Estimated by a model fitted to DFT

* NbAu2(10-11) [P6/mmm] on top of SmRh(110) [Pm-3m]: estimated r2SCAN+rVV10 ideal work of separation (W_sep) 3.1 J/m²
* Sb2Te3(0001) [R-3m] on top of PbTi3O7(001) [P2_1/m]: estimated r2SCAN+rVV10 ideal work of separation (W_sep) 0.3 J/m²
* Ta2Ni(101) [I4/mcm] on top of MgO(100) [Fm-3m]: estimated r2SCAN+rVV10 (remark: this method failed a lab check: work of separation) ideal work of separation (W_sep) 1.5 J/m²
* Pt2Ge3(201) [Pnma] on top of MgCu2(100) [Fd-3m]: estimated r2SCAN+rVV10 ideal work of separation (W_sep) 2.4 J/m²
* P63/mmc NiSb(10-10) on Pm-3m BaMoO3(100): estimated r2SCAN+rVV10 ideal work of separation (W_sep) 1 J/m²
* LaMg(100) [Pm-3m] on top of PtGeSe(010) [Pca2_1]: estimated r2SCAN+rVV10 (remark: this method failed a lab check: work of separation) ideal work of separation (W_sep) 2.2 J/m²
* Al(001)/Si-terminated Mo5Si3(110) interface: estimated r2SCAN+rVV10 (remark: this method has passed no lab check, and failed one on pairs that react) separation work 2.1 J/m²
* Pmmn Ag3Sn(100) on Fm-3m Rh(111): estimated r2SCAN+rVV10 ideal work of separation (W_sep) 3 J/m²
* Y3Ge5(010) [Fdd2] on top of NaN3(01-12) [R-3m]: estimated r2SCAN+rVV10 (remark: this method failed a lab check: work of separation) ideal work of separation (W_sep) 0.6 J/m²
* Cu(100) [Fm-3m] on top of Ag2BaS2(10-11) [P-3m1]: estimated r2SCAN+rVV10 (remark: this method failed a lab check: work of separation) ideal work of separation (W_sep) 1.2 J/m²
* NbAu2(11-20) [P6/mmm] on top of Ac(111) [Fm-3m]: estimated r2SCAN+rVV10 ideal work of separation (W_sep) 2.9 J/m²
* I4/m Nb5Se4(100) on Im-3m Nb(110): estimated r2SCAN+rVV10 ideal work of separation (W_sep) 1.9 J/m²
* I4/mmm MoSi2(101) on I4/mmm TiH2(112): estimated r2SCAN+rVV10 ideal work of separation (W_sep) 2.4 J/m²
* Pd(111) [Fm-3m] on top of TiTc(111) [Pm-3m]: estimated r2SCAN+rVV10 ideal work of separation (W_sep) 5 J/m²
* Co(111) [Fm-3m] on top of Pd2B(110) [Pnnm]: estimated r2SCAN+rVV10 ideal work of separation (W_sep) 2.9 J/m²
* Ag(111) on BeAl2O4(100) (olivine structure): estimated r2SCAN+rVV10 (remark: this method failed a lab check: a work of adhesion's change between two substrates) separation work 1.1 J/m²
* PtSe2(0001) [P-3m1] on top of AlPO4(0001) [P3_121]: estimated r2SCAN+rVV10 (remark: this method failed a lab check: work of separation) ideal work of separation (W_sep) 0.3 J/m²
* Ba(110) on Hf-ended HfB2(0001) (aluminium diboride structure): estimated r2SCAN+rVV10 (remark: this method has passed no lab check, and failed one on pairs that react) separation work 1.8 J/m²
* Pt2Si(101) [I4/mmm] on top of YGe3(021) [Cmcm]: estimated r2SCAN+rVV10 ideal work of separation (W_sep) 2.3 J/m²
* Pm-3m ScAl3(100) on P63/mmc Sr(10-11): estimated r2SCAN+rVV10 ideal work of separation (W_sep) 1.6 J/m²
* Fm-3m TaN(100) on F-43m CdSe(100): estimated r2SCAN+rVV10 (remark: this method failed a lab check: work of separation) ideal work of separation (W_sep) 1.1 J/m²
* Nb3Si(110) [P4_2/n] on top of W(110) [Pm-3n]: estimated r2SCAN+rVV10 ideal work of separation (W_sep) 5.7 J/m²
* PdCoO2(0001) [R-3m] on top of CaAgAs(10-10) [P-62m]: estimated r2SCAN+rVV10 (remark: this method failed a lab check: work of separation) ideal work of separation (W_sep) 3.3 J/m²
* KZnF3(110) [Pm-3m] on top of FeSe2(101) [Pnnm]: estimated r2SCAN+rVV10 ideal work of separation (W_sep) 0.7 J/m²
* YH2(111) [Fm-3m] on top of In(101) [I4/mmm]: estimated r2SCAN+rVV10 ideal work of separation (W_sep) 1.3 J/m²
* Rb2PtCl6(110) [Fm-3m] on top of BaGeF6(01-12) [R-3m]: estimated r2SCAN+rVV10 ideal work of separation (W_sep) 0.3 J/m²
* Sc(0001)/C54-structured TiSi2(001) interface: estimated r2SCAN+rVV10 (remark: this method has passed no lab check, and failed one on pairs that react) separation work 3.4 J/m²
* Pm-3m MgPd(110) on P63/mmc Tl(10-10): estimated r2SCAN+rVV10 ideal work of separation (W_sep) 1.4 J/m²
* HfSi(001) [Pnma] on top of TiSi(210) [Pnma]: estimated r2SCAN+rVV10 ideal work of separation (W_sep) 2.3 J/m²
* CoAl(110) [Pm-3m] on top of SnO(001) [P4/nmm]: estimated r2SCAN+rVV10 (remark: this method failed a lab check: work of separation) ideal work of separation (W_sep) 1.4 J/m²
* Rh(100) [Fm-3m] on top of Ba3Nb2O8(01-12) [R-3m]: estimated r2SCAN+rVV10 (remark: this method failed a lab check: work of separation) ideal work of separation (W_sep) 1 J/m²
* P-3m1 Ni2In3(01-11) on I41md TaAs(001): estimated r2SCAN+rVV10 ideal work of separation (W_sep) 3 J/m²